Machine-learning estimates for known or invented materials

ML-r²SCAN with HSE06 band edges gives a fluorine dopant on an oxygen site (F_O) in beta-B4SnO7 (in the growth that favours it most) (remark: further charges may be stable) a midgap formation energy of 1.48 eV. ML-r²SCAN with HSE06 band edges predicts that an antimony dopant on a selenium site (Sb_Se) in magnesium selenide (space group Fm-3m, No. 225) (in the growth that favours it most) (remark: further charges may be stable) has a midgap formation energy of 1.28 eV.